Wherever a method is named below, the value is a machine-learned estimate of what it would give, not a calculation or measurement. Some random noise has been added.

Applied to the defect in Ge made by adding an extra Na atom between lattice sites to a dopant-vacancy complex of composition Sb2V, estimated hybrid DFT (HSE06) gives the incremental binding energy (separate cluster and interstitial minus the combined complex, all neutral) as about 1.1 eV.
The table lists the estimated hybrid DFT (HSE06) trapping energy (energy released when the neutral cluster binds one more neutral interstitial) for the complex formed when interstitial Zn joins the Se4V complex in germanium as 1.70 eV.
Density functional theory with estimated hybrid DFT (HSE06) puts the stepwise interstitial binding energy for a vacancy decorated with two Se on adjacent substitutional sites in Ge with interstitial vanadium attached (remark: all defects neutral) at 2.11 eV.
According to estimated hybrid DFT (HSE06), the binding energy (positive if they attract) (between neutral defects) for lithium incorporated on the germanium sublattice adjacent to an interstitial tantalum atom in zinc-blende Si$_{0.5}$Ge$_{0.5}$ (long-range-ordered alloy) equals 2.8 eV.
For Te on Si's site next to interstitial Mn in diamond cubic Si (Fd-3m), the binding energy (positive if they attract) (between neutral defects) at the estimated hybrid DFT (HSE06) level of theory is about 0.6 eV.
Q: What is the estimated hybrid DFT (HSE06) complex binding energy for neutral pair from neutral constituents (isolated defects minus complex) for a pair made of a Cr atom occupying a Si lattice site and a Cr atom occupying a Si lattice site in zinc-blende SiGe (F-43m, No. 216, an ordered alloy)? A: about 0.0 eV.
Applied to Pt on Si's site next to Sc on Si's site in zinc-blende SiGe (F-43m, an ordered alloy), estimated hybrid DFT (HSE06) gives the E_bind for neutral defects (> 0 is attractive) as about 0.5 eV.
Estimated incremental interstitial binding energy for the complex formed when interstitial Ta joins the dopant-decorated vacancy AsV in Ge (remark: all defects neutral) (estimated hybrid DFT (HSE06)): 3.53 eV.
If you need the binding energy of the complex for neutral pair from neutral constituents (positive = bound) for Cu on Si's site next to interstitial N in zinc-blende SiGe (F-43m, an ordered alloy), estimated hybrid DFT (HSE06) gives about 1.4 eV.
We report the estimated hybrid DFT (HSE06) overall cluster binding energy (all species neutral, positive when more stable than the fully separated parts) for a cluster of three Bi and one Se substituted next to a vacancy in diamond cubic Si as about 7.78 eV.
In estimated hybrid DFT (HSE06), the association energy for neutral defects (positive if bound) associated with the Al-C pair (Al_Si–C_i) in zinc blende SiGe (No. 216, ordered alloy) is 0.84 eV.
Estimated hybrid DFT (HSE06) predicts the binding energy (neutral pair from neutral constituents, isolated defects minus complex) for the complex formed by silicon-site vanadium and silicon-site lanthanum in zinc-blende SiGe (atomically ordered alloy) to be about 1.82 eV.
The short answer is that the estimated hybrid DFT (HSE06) complex binding energy (positive means attraction) for neutral pair from neutral constituents for Cu(Si)-Ni(Si) in zincblende SiGe (ordered alloy phase) is about 0.29 eV.
The short answer is that the estimated hybrid DFT (HSE06) trapping energy (energy released when the neutral cluster binds one more neutral interstitial) for interstitial O trapped by the As2V complex in diamond-cubic Ge (Fd-3m) is about 1.65 eV.
The estimated hybrid DFT (HSE06) value of the interstitial trapping energy for interstitial O trapped by a monovacancy with four Al substituted in its first shell in Ge (remark: all defects neutral) is about 4.7 eV.
The estimated hybrid DFT (HSE06) number for the complex binding energy (energy released on pairing) for neutral defects of the complex formed by Mn at the Si position and B at the Ge position in zinc-blende Si0.5Ge0.5 (ordered alloy structure) is 0.4 eV.
Property: binding energy (neutral pair from neutral constituents, energy cost of separating the pair); system: H on Ge's site next to interstitial O in zinc-blende SiGe (F-43m, an ordered alloy); estimated hybrid DFT (HSE06) value: 2.41 eV.
The stepwise interstitial binding energy that estimated hybrid DFT (HSE06) assigns to Ag at an interstitial site trapped by the In4V cluster in diamond-cubic Ge (Fd-3m) (remark: all defects neutral) is 1.5 eV.
